Compound, Method, Remark, Modulus of elasticity [GPa]
"amorphous Hf42P58 (at.%, 2.981 g/cc)", ML-r²SCAN+rVV10, a learned potential made the glass, 161
Fe75Ta6B19 glass (at.%), ML-r²SCAN, a learned potential made the glass; the modulus is about 15% above a fully relaxed glass's, 173
amorphous (HfO2)0.67(SrO)0.18(MgO)0.15, ML-r²SCAN+rVV10, a learned potential made the glass, 120
"amorphous Si11P53N8H28 (at.%, 2.253 g/cc)", ML-r²SCAN+rVV10, a learned potential made the glass, 68
amorphous W55Te18Se27 (at.%), ML-r²SCAN+rVV10, a learned potential made the glass, 68
amorphous Lu0.54Mg0.46O0.802N0.312, ML-r²SCAN+rVV10, a learned potential made the glass, 120
amorphous Ta54Ba18Ge15Ga13 oxide, ML-r²SCAN+rVV10, a learned potential made the glass, 74
amorphous C80H20 (2.789 g/cc), ML-r²SCAN+rVV10, a learned potential made the glass, 556
amorphous Sn74Ta26 oxide, ML-r²SCAN+rVV10, a learned potential made the glass, 118
amorphous Sr57Mg35Ni8 oxide, ML-r²SCAN+rVV10, a learned potential made the glass, 67
amorphous Ge40Te43Se17 (at.%), ML-r²SCAN+rVV10, a learned potential made the glass, 23.6
amorphous Ge17P31Se52 (at.%), ML-r²SCAN+rVV10, a learned potential made the glass, 18.3
amorphous Cu17Zr26P17Fe40, ML-r²SCAN, a learned potential made the glass; the modulus is about 15% above a fully relaxed glass's, 120
amorphous B8Te62Se30, ML-r²SCAN+rVV10, a learned potential made the glass, 17.9
amorphous Ni64Ge36 oxide, ML-r²SCAN+rVV10, a learned potential made the glass, 90
amorphous Ac23As26Se51, ML-r²SCAN+rVV10, a learned potential made the glass, 30.7
amorphous Si0.67La0.2Mg0.13O1.244N0.351, ML-r²SCAN+rVV10, a learned potential made the glass, 99
amorphous (In2O3)0.58(Al2O3)0.42, ML-r²SCAN+rVV10, a learned potential made the glass, 120
amorphous In48W27Sn25 oxide, ML-r²SCAN+rVV10, a learned potential made the glass, 90
amorphous Si7Te17Se76 (at.%), ML-r²SCAN+rVV10, a learned potential made the glass, 13.5
amorphous Ge8Te92 (at.%), ML-r²SCAN+rVV10, a learned potential made the glass, 19.0
amorphous Si0.74Zr0.17Ba0.09O0.488N0.948, ML-r²SCAN+rVV10, a learned potential made the glass, 143
"amorphous ZnO–In2O3–SnO2 (61.1 mol% ZnO, 19.8 mol% In2O3, 19.2 mol% SnO2)", ML-r²SCAN+rVV10, a learned potential made the glass, 106
amorphous Si82H18 (2.291 g/cc), ML-r²SCAN+rVV10, a learned potential made the glass, 104
amorphous (Al2O3)0.46(SiO2)0.292(TiO2)0.248, ML-r²SCAN+rVV10, a learned potential made the glass, 127
amorphous (La2O3)0.331(ZnO)0.496(Ta2O5)0.173, ML-r²SCAN+rVV10, a learned potential made the glass, 87
amorphous (In2O3)0.262(SiO2)0.298(Ga2O3)0.156(SnO2)0.284, ML-r²SCAN+rVV10, a learned potential made the glass, 102
amorphous Si48La43Ti9 oxide, ML-r²SCAN+rVV10, a learned potential made the glass, 77
amorphous Al67Ti19La14 oxide, ML-r²SCAN+rVV10, a learned potential made the glass, 129
Ni80Ta8Si12 glass (at.%), ML-r²SCAN, a learned potential made the glass; the modulus is about 15% above a fully relaxed glass's, 134
amorphous W52P48 oxide, ML-r²SCAN+rVV10, a learned potential made the glass, 41.4
"amorphous Al14C62H24 (at.%, 1.800 g/cc)", ML-r²SCAN+rVV10, a learned potential made the glass, 110